Estimates from a network trained on simulations for real and hypothetical materials (not first-principles results).

Sr3ZrBa2O9 in P-3m1 was studied in ML-r2SCAN meta-GGA, where its estimated band gap equals 0.55 eV.
Within ML-r2SCAN meta-GGA, the (041) surface of CaGaHfN3 in Cmcm is found to have an ionization potential of 4.21 eV.
Within ML-r2SCAN+rVV10, a V_O^0 center in Hg5Re2O10 in P21/c (O-rich chemical potentials) is found to have a formation energy of 2.28 eV.
Within ML-r2SCAN with hybrid band edges, amorphous Sr0.8Zr0.2O1.2 on GaN (remark: a learned potential made the glass; this method failed a lab check) is found to have an electron barrier of 1.39 eV.